These calculated values have been blurred a little, so none is exact

| Formula | Space group | System | Method | Remark | Result |
|---|---|---|---|---|---|
| HfZrO4 | Pc | Sc_Hf-Ta_Hf pair, an ordered alloy | approximate HSE06 | - | transition level above valence band (0/-1) 4.8 eV |
| α-quartz SiO2 | - | complex of S at an O site and a K atom at an interstitial site | approximate HSE06 | S_O–K_i(+1) is lower with its parts further apart; the host may rearrange around S_O–K_i(-1) | +1/-1 level relative to the VBM 6.97 eV |
| diamond | - | N on C's site next to a vacancy of C | approximate HSE06 | - | ε(-1/-2) − E_V 4.87 eV |
| β-Si3N4 | P63/m | O_N-O_i pair | approximate HSE06 | - | thermodynamic 0/-1 level above the valence band 0.83 eV |
| monoclinic HfO2 | P21/c | Mg occupying one Hf site with Sn occupying one Hf site as its nearest neighbour | approximate HSE06 | - | energy of the -2/-4 transition above the valence band top 4.79 eV |
| zircon-type HfSiO4 | - | N on O's site next to Si on Hf's site | approximate HSE06 | - | transition level above valence band (+1/0) 2.31 eV |
| cuprite Cu2O | - | nearest-neighbour pair of Zn occupying one Cu site and a single O vacancy | approximate HSE06 | - | transition level above valence band (0/-1) 1.39 eV |
| rutile SnO2 | P42/mnm | substitutional Al on the Sn site immediately neighbouring substitutional Al on the Sn site | approximate HSE06 | - | transition level above valence band (+1/0) 0.71 eV |
| 3C-SiC | - | substitutional C on the Si site paired with an empty Si lattice site at nearest-neighbour distance | approximate HSE06 | C_Si–v_Si can rearrange into a lower defect | ε(0/-1) − E_V 1.73 eV |
| hexagonal La2O3 | P-3m1 | V_La-V_O pair | approximate HSE06 | v_La–v_O(-5) may not be converged | thermodynamic charge transition level (-3/-5) from the valence band 5.31 eV |
| zinc-blende InP | F-43m | Si_In-V_In pair | approximate HSE06 | Si_In–v_In(+1) can rearrange into a lower defect; the host may rearrange around Si_In–v_In(+1); Si_In–v_In can rearrange into a lower defect | location of ε(+1/0) above the valence band edge 0 eV |
| germanium | - | interstitial F beside Si on the Ge site | approximate HSE06 | - | ε(+1/-1) − E_V 0.54 eV |
| rutile (TiO2) | - | F on O's site next to Mg on Ti's site | approximate HSE06 | sensitive to the host's soft mode; the host may rearrange around F_O–Mg_Ti(+1) | thermodynamic +1/-1 level above the valence band 0.45 eV |
| monoclinic ZrO2 | - | substitutional La on the Zr sublattice next to a H interstitial | approximate HSE06 | the host may rearrange around La_Zr–H_i(+2) | +2/+1 thermodynamic level (from VBM) 0.38 eV |